Machine-learning estimates, not calculations

{"compound": "P4/mmm FePt(100) on R-3m Y2C(0001)", "method": "surrogate r²SCAN+rVV10", "ideal work of separation [J/m2]": 3.6}
{"compound": "Cmc21 K2S3(110) on C2/m As2Te3(001)", "method": "surrogate r²SCAN+rVV10", "ideal work of separation [J/m2]": 0.31}
{"compound": "tetragonal MoO2(001) on top of hexagonal CdS(11-20)", "method": "surrogate r²SCAN+rVV10", "remark": "this method failed a lab check: work of separation", "ideal work of separation [J/m2]": 1}
{"compound": "tetragonal Ta5Ge3(110) on top of orthorhombic Nb2C(100)", "method": "surrogate r²SCAN+rVV10", "ideal work of separation [J/m2]": 4.67}
{"compound": "orthorhombic RuAs2(010) on top of orthorhombic BiInO3(010)", "method": "surrogate r²SCAN+rVV10", "ideal work of separation [J/m2]": 1.06}
{"compound": "P-6m2 TaN(10-10) on Fm-3m CdO(100)", "method": "surrogate r²SCAN+rVV10", "remark": "this method failed a lab check: work of separation", "ideal work of separation [J/m2]": 1.3}
{"compound": "orthorhombic PtGe2(101) on top of fcc Ag(100)", "method": "surrogate r²SCAN+rVV10", "ideal work of separation [J/m2]": 1.95}
{"compound": "cubic Mo3Ga(111) on top of cubic Si(111)", "method": "surrogate r²SCAN+rVV10", "remark": "this method failed a lab check: work of separation", "ideal work of separation [J/m2]": 4.22}
{"compound": "orthorhombic SrSn(010) on top of trigonal Co2AlSi2(11-20)", "method": "surrogate r²SCAN+rVV10", "ideal work of separation [J/m2]": 1.44}
{"compound": "Fddd TiSi2(001) on Im-3m Li(100)", "method": "surrogate r²SCAN+rVV10", "ideal work of separation [J/m2]": 1.6}
{"compound": "hexagonal CdS(11-20) on top of cubic PbS(111)", "method": "surrogate r²SCAN+rVV10", "ideal work of separation [J/m2]": 0.4}
{"compound": "tetragonal Ti5Si4(101) on top of cubic CaO(100)", "method": "surrogate r²SCAN+rVV10", "remark": "this method failed a lab check: work of separation", "ideal work of separation [J/m2]": 0.9}
{"compound": "cubic Ir(111) on top of tetragonal SrCu2O2(100)", "method": "surrogate r²SCAN+rVV10", "remark": "this method failed a lab check: work of separation", "ideal work of separation [J/m2]": 1.98}
{"compound": "fcc Ag(111) on top of cubic K2O(111)", "method": "surrogate r²SCAN+rVV10", "remark": "this method failed a lab check: work of separation", "ideal work of separation [J/m2]": 0.48}
{"compound": "orthorhombic CrB(111) on top of tetragonal Mn2Au(110)", "method": "surrogate r²SCAN+rVV10", "ideal work of separation [J/m2]": 3.3}
{"compound": "orthorhombic BaH2(100) on top of cubic KZnF3(100)", "method": "surrogate r²SCAN+rVV10", "ideal work of separation [J/m2]": 1.65}